| compound | method | remark | valence band offset ΔEv (positive if lower in the second layer) [eV] |
|---|---|---|---|
| Ge0.875Si0.125–ZnTe0.3125Se0.6875 heterointerface grown on Si0.375Ge0.625(001) | ML-HSE06+SOC | this method failed a lab check | 0.85 |